Estimates for ideal, clean interfaces

ML-predicted r²SCAN+rVV10 predicts that In2O3(110) with an YNi2(110) overlayer (remark: this method failed a lab check: work of separation) has a work of interfacial separation of 3.24 J/m². ML-predicted r²SCAN+rVV10 gives TlF3(010) with a CuRhO2(01-12) overlayer a work of interfacial separation of 1.5 J/m². ML-predicted r²SCAN+rVV10 gives KZnF3(100) with a ZnGa2Se4(001) overlayer a work of interfacial separation of 0.72 J/m². ML-predicted r²SCAN+rVV10 gives V(110) with a TaB2(0001) overlayer a work of interfacial separation of 6.35 J/m². ML-predicted r²SCAN+rVV10 predicts that LiCl(100) with a SiSe2(110) overlayer has a work of interfacial separation of 0.18 J/m². ML-predicted r²SCAN+rVV10 predicts that TmOI(001) with a perovskite CaSnO3(100) overlayer has a work of interfacial separation of 0.28 J/m². ML-predicted r²SCAN+rVV10 gives Bi2Al4O9(100) with an AlInAs2(100) [zincblende (110)] overlayer a work of interfacial separation of 1.35 J/m². ML-predicted r²SCAN+rVV10 predicts that SnF4(001) with a SiS2(010) overlayer has a work of interfacial separation of 0.23 J/m². ML-predicted r²SCAN+rVV10 gives P63/mmc PtSb(10-11) on Pm-3m HoRh(110) a work of interfacial separation of 2.7 J/m². ML-predicted r²SCAN+rVV10 predicts that R-3m Bi4Se3(0001) on Pnnm RuSb2(110) (remark: this method failed a lab check: work of separation) has a work of interfacial separation of 0.44 J/m². ML-predicted r²SCAN+rVV10 gives BaS3(100) with a Fe2B(101) overlayer (remark: this method failed a lab check: work of separation) a work of interfacial separation of 1.86 J/m². ML-predicted r²SCAN+rVV10 predicts that R32 Ni3Se2(10-11) on C2/m Ga2O3(100) (remark: this method failed a lab check: work of separation) has a work of interfacial separation of 0.63 J/m². ML-predicted r²SCAN+rVV10 gives Si2N2O(110) with a Li2CN2(101) overlayer a work of interfacial separation of 1.79 J/m². ML-predicted r²SCAN+rVV10 predicts that ZrAl3(001) with a Nb(100) overlayer has a work of interfacial separation of 3.83 J/m². ML-predicted r²SCAN+rVV10 gives PrCuS2(001) with an As(0001) overlayer (remark: this method failed a lab check: work of separation) a work of interfacial separation of 0.41 J/m². ML-predicted r²SCAN+rVV10 predicts that Cmcm BaPdS2(010) on I41/a BaWO4(101) has a work of interfacial separation of 0.93 J/m².